Estimates for ideal, clean interfaces

surrogate r²SCAN+rVV10 run on VIr3(111) (Pm-3m) on top of Mg4Nb2O9(0001) (P-3c1) (remark: this method failed a lab check: work of separation) finished: work of separation = 0.95 J/m²
surrogate r²SCAN+rVV10 run on RuAl(110) on LaPO4(001) (monazite structure) (remark: this method failed a lab check: a work of adhesion's change between two substrates) finished: work of separation = 0.92 J/m²
surrogate r²SCAN+rVV10 run on C2/m Pt3Si(10-1) on P63/mcm Hf5Si3(10-10) finished: work of separation = 5.16 J/m²
surrogate r²SCAN+rVV10 run on Pm-3m RuAl(100) on Fdd2 Sr3As4(010) (remark: this method failed a lab check: work of separation) finished: work of separation = 3.57 J/m²
surrogate r²SCAN+rVV10 run on I4/mcm Mo5Si3(110) on Fddd TiSi2(010) finished: work of separation = 3.68 J/m²
surrogate r²SCAN+rVV10 run on Sc(0001) coating on InTaO4(010) (remark: this method failed a lab check: a work of adhesion's change between two substrates) finished: work of separation = 3.44 J/m²
surrogate r²SCAN+rVV10 run on LaTaO4(100) (P21/c) on top of NdScO3(100) (Pnma) finished: work of separation = 1.6 J/m²
surrogate r²SCAN+rVV10 run on Ca(111) coating on YAlO3(001) (remark: this method failed a lab check: a work of adhesion's change between two substrates) finished: work of separation = 1.15 J/m²
surrogate r²SCAN+rVV10 run on Au(001) coating on TiB(210) (remark: this method has passed no lab check, and failed one on pairs that react) finished: work of separation = 3.22 J/m²
surrogate r²SCAN+rVV10 run on MnAl(001) (P4/mmm) on top of Nb6C5(021) (C2/m) finished: work of separation = 3.71 J/m²
surrogate r²SCAN+rVV10 run on ThN(111) (Fm-3m) on top of Cu3Au(100) (Pm-3m) finished: work of separation = 3.22 J/m²
surrogate r²SCAN+rVV10 run on Sn(100) (I41/amd) on top of Sc2Te3(001) (Fddd) (remark: this method failed a lab check: work of separation) finished: work of separation = 0.54 J/m²